Machine-learning estimates, not calculations

| compound | theory | remark | result |
|---|---|---|---|
| ZrTe2 (0001)/LaMg2 (111) | ML-estimated r2SCAN+rVV10 | - | work of interfacial separation 1.3 J m⁻² |
| Al (111)/Cs2PtCl6 (111) | ML-estimated r2SCAN+rVV10 | this method failed a lab check: work of separation | work of interfacial separation 0.6 J m⁻² |
| C2/m NbAs2(001) on Fm-3m Ir(111) | ML-estimated r2SCAN+rVV10 | - | work of interfacial separation 4.3 J m⁻² |
| Ga2AsP (100) [zincblende (110)]/RbAu (110) | ML-estimated r2SCAN+rVV10 | - | work of interfacial separation 0.8 J m⁻² |
| Pd (111)/HfN (001) stack | ML-estimated r2SCAN+rVV10 | this method has passed no lab check, and failed one on pairs that react | work of separation (WoS) 4.2 J m⁻² |
| Cu2SnTe3 (101)/CaMoO4 (112) | ML-estimated r2SCAN+rVV10 | this method failed a lab check: work of separation | work of interfacial separation 0.5 J m⁻² |
| Ni (001)/Ca-terminated CaTiO3 (010) stack | ML-estimated r2SCAN+rVV10 | this method failed a lab check: a work of adhesion's change between two substrates | work of separation (WoS) 1.4 J m⁻² |
| Pt (100)/CdTe (100) | ML-estimated r2SCAN+rVV10 | this method failed a lab check: work of separation | work of interfacial separation 2.6 J m⁻² |
| AuSn (0001)/K (110) | ML-estimated r2SCAN+rVV10 | - | work of interfacial separation 1.2 J m⁻² |
| Fd-3m HfW2(100) on Fm-3m Pt(111) | ML-estimated r2SCAN+rVV10 | - | work of interfacial separation 6.4 J m⁻² |
| Pd (110)/RbSmS2 (10-11) | ML-estimated r2SCAN+rVV10 | this method failed a lab check: work of separation | work of interfacial separation 1.5 J m⁻² |
| Ti2O (10-10)/AgGaTe2 (110) | ML-estimated r2SCAN+rVV10 | this method failed a lab check: work of separation | work of interfacial separation 2.6 J m⁻² |
| TbHg (100)/NdS2 (100) | ML-estimated r2SCAN+rVV10 | this method failed a lab check: work of separation | work of interfacial separation 2.2 J m⁻² |
| NaF (100)/LiF (100) | ML-estimated r2SCAN+rVV10 | - | work of interfacial separation 0.3 J m⁻² |
| Ti2AlN (0001)/K2PtS2 (011) | ML-estimated r2SCAN+rVV10 | this method failed a lab check: work of separation | work of interfacial separation 1.8 J m⁻² |
| Ni (111)/Sb (01-15) | ML-estimated r2SCAN+rVV10 | - | work of interfacial separation 2.1 J m⁻² |
| Al (100)/Na2Te (110) | ML-estimated r2SCAN+rVV10 | this method failed a lab check: work of separation | work of interfacial separation 0.5 J m⁻² |
| SrSe (100)/CaPtO3 (011) | ML-estimated r2SCAN+rVV10 | - | work of interfacial separation 1.2 J m⁻² |
| I4/mmm Pt2Si(100) on I-42m Cu2CdGeSe4(001) | ML-estimated r2SCAN+rVV10 | this method failed a lab check: work of separation | work of interfacial separation 1 J m⁻² |
| BaSnF6 (11-20)/SrNiF6 (10-10) | ML-estimated r2SCAN+rVV10 | - | work of interfacial separation 0.2 J m⁻² |
| Ni3B (010)/TbAs (100) | ML-estimated r2SCAN+rVV10 | - | work of interfacial separation 2.9 J m⁻² |
| TaNi3 (001)/NbGe2 (0001) | ML-estimated r2SCAN+rVV10 | - | work of interfacial separation 4.5 J m⁻² |
| Pm-3n W(111) on I4/mcm Co2B(110) | ML-estimated r2SCAN+rVV10 | - | work of interfacial separation 6.4 J m⁻² |
| Al (110)/ZrRh3 (111) | ML-estimated r2SCAN+rVV10 | - | work of interfacial separation 4.1 J m⁻² |